# Estimates from a network trained on simulations for materials that may not exist

1. Rh(111) on Ga2O3(01−12) (corundum structure): ML-r²SCAN+rVV10 with HSE06 band edges Schottky barrier height for electrons 1.7 eV